Surrogate-model predictions

ML-estimated r2SCAN+rVV10 run on Mo5Ge3 (110) deposited on hexagonal CdSe (11-20) (remark: this method failed a lab check: work of separation) finished: work of separation = 1.6 J/m²
ML-estimated r2SCAN+rVV10 run on Pb (001)/Pd2Si (0001) (Fe2P type) stack (remark: this method has passed no lab check, and failed one on pairs that react) finished: work of separation = 1.8 J/m²
ML-estimated r2SCAN+rVV10 run on ZrN (100) deposited on Ta2N (10-10) finished: work of separation = 3 J/m²
ML-estimated r2SCAN+rVV10 run on Pnma Cr3C2(001) on R-3m LiCoO2(10-14) (remark: this method failed a lab check: work of separation) finished: work of separation = 3.5 J/m²
ML-estimated r2SCAN+rVV10 run on Pm-3m SrMg(100) on Pm-3m Mg3NF3(100) (remark: this method failed a lab check: work of separation) finished: work of separation = 1.2 J/m²
ML-estimated r2SCAN+rVV10 run on Cd (0001)/WB (112) (α-MoB type) stack (remark: this method has passed no lab check, and failed one on pairs that react) finished: work of separation = 1.7 J/m²
ML-estimated r2SCAN+rVV10 run on LaCu2 (10-11) deposited on TaBO4 (110) (remark: this method failed a lab check: work of separation) finished: work of separation = 1.2 J/m²
ML-estimated r2SCAN+rVV10 run on Cu3Ge (001) deposited on Cu6Sn5 (110) finished: work of separation = 2.3 J/m²